Estimated by a model fitted to DFT

* monoclinic HfO2, W-for-Hf substitution complexed with a Li interstitial defect (W_Hf–Li_i): surrogate DFT-HSE06 (remark: shallow levels aren't counted) (+1/0) level's depth below the conduction band minimum 1.18 eV
* 4H-CSi, Co-for-C substitution complexed with a F interstitial defect (Co_C–F_i): ML-estimated DFT-HSE06 (remark: shallow levels aren't counted) (+2/+1) level relative to the valence band maximum 0.98 eV
* 2H-MoS2 (P63/mmc, hexagonal), Ge-for-Mo substitution complexed with a Ti-for-Mo substitution (GeMo–TiMo): ML-predicted DFT-HSE06 complex binding energy (positive = bound) for (Ge_Mo–Ti_Mo)′′′ from Ge_Mo′ + Ti_Mo′′ -0.69 eV
* monoclinic O2Zr, B_i diffusion, 1- charge state: surrogate DFT-HSE06 migration barrier 1.75 eV
* wurtzite AlN (P63mc), Ge on Al's site next to K on Al's site: ML-predicted DFT-HSE06 (remark: shallow levels aren't counted) (-1/-3) level's depth below the conduction band minimum 0.08 eV
* bixbyite In2O3 (Ia-3), S on O's site next to Ti on In's site: ML-estimated DFT-HSE06 (remark: shallow levels aren't counted) (+3/+1) level relative to the valence band maximum 1.35 eV
* wurtzite GaN (P63mc, hexagonal), Hf-for-Ga substitution complexed with a Zn-for-Ga substitution (HfGa–ZnGa): ML-DFT-HSE06 complex binding energy (positive = bound) for EF = Ev + Eg/2 0.57 eV
* GaSb (F-43m), Ti migration by the interstitial mechanism, zinc-blende, charge +4: ML-predicted DFT-HSE06 migration barrier 1.46 eV
* α-quartz O2Si (P3221, trigonal), N interstitial defect complexed with the O self-interstitial (N_i–O_i): ML-DFT-HSE06 (remark: shallow levels aren't counted) (-1/-3) level relative to the valence band maximum 6.21 eV
* α-quartz GeO2, Be-for-Ge substitution complexed with the O vacancy (BeGe–VO): surrogate DFT-HSE06 (remark: shallow levels aren't counted) (+1/0) level's depth below the conduction band minimum 3.68 eV
* diamond cubic Si, Pd on a lattice site complexed with Sb on a lattice site (PdSi–SbSi): ML-DFT-HSE06 (remark: shallow levels aren't counted) (+1/0) level relative to the valence band maximum 0.52 eV
* ordered ferroelectric Hf0.5Zr0.5O2, S_i diffusion, neutral charge state: surrogate DFT-r2SCAN migration barrier 0.95 eV
* zinc-blende ZnS (F-43m), Na on Zn's site next to interstitial F: ML-predicted DFT-HSE06 complex binding energy (positive = bound) for (Na_Zn–F_i)′ from Na_Zn′ + F_i× 0.59 eV
* beta-N4Si3 (P63/m, hexagonal), Ge-for-Si substitution complexed with a Te-for-N substitution (GeSi–TeN): estimated DFT-HSE06 (remark: shallow levels aren't counted) (+1/-1) level relative to the valence band maximum 3.64 eV
* rhombohedral AlLaO3, interstitial vanadium diffusion, 1+ charge state: estimated DFT-HSE06 migration barrier 1.52 eV
* CaF2 (Fm-3m, cubic), Ca vacancy complexed with a C interstitial defect (V_Ca–C_i): estimated DFT-HSE06 complex binding energy (positive = bound) for neutral defects 8.93 eV
* α-Al2O3, K-for-Al substitution complexed with the O vacancy (KAl–VO): ML-DFT-HSE06 complex binding energy (positive = bound) for (K_Al–V_O)× from K_Al′′ + V_O•• 4.33 eV
* fcc Cu, Cu-vacancy-assisted migration of Cu-site Sc: estimated DFT-r2SCAN migration barrier 0.83 eV
* anatase O2Ti, Sb_i diffusion, 3+ charge state: ML-predicted DFT-r2SCAN migration barrier 1.49 eV
* cubic O3Sc2, S-for-O substitution complexed with the O vacancy (SO–VO): ML-estimated DFT-HSE06 complex binding energy (positive = bound) for (S_O–V_O)•• from S_O× + V_O•• 0.9 eV
* zincblende GaP, Mn_i diffusion, 3+ charge state: ML-DFT-r2SCAN migration barrier 1.15 eV
* zincblende BN, Cd-for-B substitution complexed with an O-for-N substitution (CdB–ON): ML-predicted DFT-HSE06 complex binding energy (positive = bound) for (Cd_B–O_N)× from Cd_B′ + O_N• 2.14 eV
* CdTe (F-43m), B migration by the vacancy mechanism, zinc-blende, on Cd's site, paired with a vacancy of Cd, charge -1: ML-DFT-r2SCAN migration barrier 2.06 eV
* zircon (O4SiZr), Mg-for-Zr substitution complexed with a Sn-for-Si substitution (MgZr–SnSi): surrogate DFT-HSE06 complex binding energy (positive = bound) for (Mg_Zr–Sn_Si)′′′′ from Mg_Zr′′ + Sn_Si′′ -0.92 eV
* A-La2O3, Ba-for-La substitution complexed with a Ni interstitial defect (Ba_La–Ni_i): surrogate DFT-HSE06 complex binding energy (positive = bound) for neutral defects 2.68 eV
* β-Ga2O3 (C2/m, monoclinic), Hf-for-Ga substitution complexed with a Ni interstitial defect (Hf_Ga–Ni_i): estimated DFT-HSE06 (remark: shallow levels aren't counted) (+2/+1) level's depth below the conduction band minimum 1.4 eV
* ceria (CeO2) (Fm-3m, cubic), Sr-for-Ce substitution complexed with a W-for-Ce substitution (SrCe–WCe): ML-predicted DFT-HSE06 complex binding energy (positive = bound) for (Sr_Ce–W_Ce)′ from Sr_Ce′′ + W_Ce• 0.56 eV
* AlAs (F-43m), Zn migration by the interstitial mechanism, zinc-blende, charge 0: estimated DFT-r2SCAN migration barrier 0.85 eV
* sinoite (N2OSi2), Cl-for-O substitution complexed with a Ge-for-Si substitution (ClO–GeSi): ML-estimated DFT-HSE06 complex binding energy (positive = bound) for p-type limit, EF = Ev 0.27 eV
* diamond (C), Sn on a lattice site complexed with a N interstitial defect (Sn_C–N_i): estimated DFT-HSE06 (remark: shallow levels aren't counted) (+1/0) level relative to the valence band maximum 1.98 eV
* Cu2O (Pn-3m), Hf migration by the interstitial mechanism, cuprite, charge +2: ML-estimated DFT-HSE06 migration barrier 1.02 eV
* zincblende AsGa (F-43m, cubic), Li-for-Ga substitution complexed with a N interstitial defect (Li_Ga–N_i): surrogate DFT-HSE06 complex binding energy (positive = bound) for p-type limit, EF = Ev 1.28 eV